{"compound": "K2Te3", "space_group": "Pnma", "system": "Co on Te's site", "method": "ML-DD-RSH-CAM", "remark": "further charges may be stable", "charge-state transition level (0/-) under the CBM [eV]": 0.48}
{"compound": "AgBaCu4", "space_group": "Pmma, orthorhombic", "method": "ML-r2SCAN", "σ_abs/V for a small spherical nanoparticle in water at λ = 400–700 nm [μm²/μm³]": 25.3}
{"compound": "amorphous B86Al14 oxide", "method": "ML-r²SCAN+rVV10", "remark": "a learned potential made the glass", "mean cation coordination number": 3.41}
{"compound": "AgTaV", "space_group": "Imma, orthorhombic", "method": "ML-r2SCAN", "density of states at the Fermi level with spin-orbit coupling [per eV per atom]": 0.77}